ML-DFT-r2SCAN gives the neutral point defect V_La in hexagonal La5O3 (space group No. 193) (La-rich growth conditions) a defect formation energy of 0.8 eV.
an ML model of a dielectric-dependent hybrid+SOC predicts that the Pb0.5Ca0.5TiO3/LaAlO3 heterojunction, (001) orientation, at the in-plane lattice constant of SrTiO3 (remark: this method failed a lab check) has a valence band offset of Ca0.5Pb0.5TiO3 with respect to LaAlO3 of 1.4 eV.
ML-DFT-r2SCAN predicts that the Ca3Pt–a-HfO2 interface (remark: a learned potential made the glass) has an unrelaxed Wad of 2.6 J m-2.
ML-r²SCAN+rVV10 with HSE06 band edges predicts that the point defect Ge_Ga in monoclinic GaAl2Sb3 (space group No. 9) (growth conditions giving the lowest defect formation energy) (remark: further charges may be stable) has an energy of defect formation with the Fermi level at the gap centre of 0.8 eV.
ML-r²SCAN+rVV10 with HSE06 band edges gives R-3m Bi4Se3(0001) on Cmcm CaPtO3(110) (remark: this method failed a lab check) an n-SBH of 2.0 eV.
ML-DFT-r2SCAN predicts that tetragonal LaRhPdSb2 (space group No. 129) has a shear modulus G of 35 GPa.
ML-r²SCAN+rVV10 gives non-crystalline Y0.44Sc0.38Al0.18O0.6N0.6 (remark: a learned potential made the glass) a formation energy of -2.6 eV per atom.
ML-r²SCAN and r²SCAN+rVV10 predicts that monoclinic SrAu2SiS4 (space group No. 12) has a static k value of 11.
ML-HSE06 on a learned potential's paths predicts that diffusion of interstitial In in tetragonal ordered In0.5Al0.5P (space group No. 115) (ion charge: 3, path: the easiest) has a diffusion energy barrier of 1.0 eV.
ML-DFT-r2SCAN predicts that amorphous SiO2/HfO2 with an oxide layer of 75% Y and 25% Nd (remark: a learned potential made the glass; this method failed a lab check; the HfO2 is largely crystalline) has a change in threshold voltage of -0.45 V.
ML-r²SCAN+rVV10 predicts that non-crystalline SnO2-P2O5-ZnO-WO3 (14.9 mol% ZnO, 14.3 mol% P2O5 and 9.1 mol% WO3, balance SnO2) (remark: a learned potential made the glass) has a modulus of elasticity of 85 GPa.
ML-DFT-r2SCAN gives non-crystalline Ge51S37Te12 (remark: a learned potential made the glass) a low-frequency dielectric constant of 22.